Estimates, from a fitted model

For each compound: ML-estimated band gap [eV]; ML-estimated thermal conductivity [W/(m K)]; ML-estimated melting temperature T_m [K]; ML-estimated formation energy [eV per atom]; ML-estimated highest phonon frequency [cm^-1]
NaZn4P3 (R-3m): 1.49, 2.65, 1227, -0.40, 330
ZnSn2S4: 1.45, 1.09, 985, -0.61, 340
CrAs2Cl0.04Br1.96O11: 2.70, 2.10, 634, -0.8, 1000
CaSe$_{0.75}$S$_{0.25}$: 3.99, 7.3, 2366, -2.4, 240
Cu$_{0.2}$Li$_{0.8}$InGeS$_4$: 2.57, 1.75, 1076, -0.77, 450
Bi$_4$Mo$_3$Br$_2$O$_{14}$: 2.73, 1.36, 1123, -1.7, 870
Nd$_4$CaPb$_4$O$_{15}$: 2.68, 1.54, 1782, -2.4, 650
Cd0.2In2.4Na0.16Ag0.24Te4: 0.82, 0.77, 951, -0.42, 210
NaBi0.05Te2Sb0.95: 0.47, 0.62, 888, -0.49, 170
Cu$_{0.75}$Ag$_{0.2}$InSe$_{1.95}$S$_{0.05}$: 1.01, 1.70, 1142, -0.51, 260
NiAl2S1.6Se2.4: 1.38, 4.35, 1418, -1.0, 500
Ge$_{0.9}$Sn$_{1.1}$Sb$_2$Te$_5$: 0.44, 0.52, 777, -0.22, 170
HoAl$_{0.1}$Fe$_{0.9}$O$_3$: 2.22, 4.29, 1992, -2.9, 670
YbSn0.01Mn0.99O3: 1.41, 3.29, 1975, -2.9, 640
Rb$_{2.8}$Cs$_{0.2}$B$_6$IO$_{10}$ (R3m, No. 160): 5.90, 1.70, 1124, -2.5, 1500
Ag$_3$SeCl: 0.97, 0.318, 889, -0.30, 230